Estimated by a model fitted to DFT

## CaUO4(01-12) on KF(100)
ML-predicted r²SCAN+rVV10 results
work per unit area to separate the interface into two free surfaces: 0.26 J/m²

## Y2C3(110) on cubic CdS(110)
ML-predicted r²SCAN+rVV10 results
remark: this method failed a lab check: work of separation
work per unit area to separate the interface into two free surfaces: 1.86 J/m²

## Cu3Al(100) on Mg(10-10)
ML-predicted r²SCAN+rVV10 results
work per unit area to separate the interface into two free surfaces: 2.01 J/m²

## R-3m LiCoO2(10-14) on F-43m ZnS(100)
ML-predicted r²SCAN+rVV10 results
work per unit area to separate the interface into two free surfaces: 0.98 J/m²

## Bi3Se4(0001) on AlPO4(0001)
ML-predicted r²SCAN+rVV10 results
remark: this method failed a lab check: work of separation
work per unit area to separate the interface into two free surfaces: 0.38 J/m²

## Fm-3m KH(100) on Pa-3 SrN2O6(100)
ML-predicted r²SCAN+rVV10 results
work per unit area to separate the interface into two free surfaces: 0.29 J/m²

## Ti3AlC2(0001) on LaZn(110)
ML-predicted r²SCAN+rVV10 results
work per unit area to separate the interface into two free surfaces: 2.76 J/m²

## ZrPtGe(001) on ZrSiO4(100)
ML-predicted r²SCAN+rVV10 results
remark: this method failed a lab check: work of separation
work per unit area to separate the interface into two free surfaces: 1 J/m²

## NdSb(100) on BaCl2(100)
ML-predicted r²SCAN+rVV10 results
remark: this method failed a lab check: work of separation
work per unit area to separate the interface into two free surfaces: 0.64 J/m²

## LuMg(100) on NbIr3(100)
ML-predicted r²SCAN+rVV10 results
work per unit area to separate the interface into two free surfaces: 5.06 J/m²

## AuZn(100) on Ni3N(11-21)
ML-predicted r²SCAN+rVV10 results
work per unit area to separate the interface into two free surfaces: 3.28 J/m²

## P6/mmm BaAg5(10-10) on P3121 Te(10-10)
ML-predicted r²SCAN+rVV10 results
remark: this method failed a lab check: work of separation
work per unit area to separate the interface into two free surfaces: 1.58 J/m²

## PbF2(110) on UO3(110)
ML-predicted r²SCAN+rVV10 results
work per unit area to separate the interface into two free surfaces: 0.99 J/m²

## β-W(100) on Ca3SnO(100)
ML-predicted r²SCAN+rVV10 results
remark: this method failed a lab check: work of separation
work per unit area to separate the interface into two free surfaces: 2.03 J/m²

## trigonal Si3N4(10-10) on Mg2Si(110)
ML-predicted r²SCAN+rVV10 results
work per unit area to separate the interface into two free surfaces: 1.99 J/m²

## Y2C3(100) on Ti3InN(100)
ML-predicted r²SCAN+rVV10 results
work per unit area to separate the interface into two free surfaces: 2.98 J/m²

## CoGe(100) on Pt2Si(101)
ML-predicted r²SCAN+rVV10 results
work per unit area to separate the interface into two free surfaces: 2.67 J/m²

## PdHg(110) on BaAl2O4(0001)
ML-predicted r²SCAN+rVV10 results
remark: this method failed a lab check: work of separation
work per unit area to separate the interface into two free surfaces: 0.89 J/m²

## SrNbO3(100) on TiH2(101)
ML-predicted r²SCAN+rVV10 results
work per unit area to separate the interface into two free surfaces: 1.59 J/m²

## NbGe2(0001) on hexagonal CdSe(0001)B
ML-predicted r²SCAN+rVV10 results
remark: this method failed a lab check: work of separation
work per unit area to separate the interface into two free surfaces: 1.17 J/m²

## W5Si3(101) on Nb2O5(100)
ML-predicted r²SCAN+rVV10 results
remark: this method failed a lab check: work of separation
work per unit area to separate the interface into two free surfaces: 2.11 J/m²

## LiTl(100) on TbVO4(110)
ML-predicted r²SCAN+rVV10 results
remark: this method failed a lab check: work of separation
work per unit area to separate the interface into two free surfaces: 1.45 J/m²

## R-3c LaCuO3(10-14) on P-3m1 SrMg2Sb2(10-11)
ML-predicted r²SCAN+rVV10 results
remark: this method failed a lab check: work of separation
work per unit area to separate the interface into two free surfaces: 1.64 J/m²

## MgAg(100) on Bi2O2Se(112)
ML-predicted r²SCAN+rVV10 results
remark: this method failed a lab check: work of separation
work per unit area to separate the interface into two free surfaces: 1.6 J/m²